Calculated results with some random noise added

Compound; Space group; System; Theory; Transition level above valence band (+4/+2) [eV]
monoclinic HfO2; P21/c; C on O's site next to Ti on Hf's site; approximate HSE06 hybrid DFT; 2.72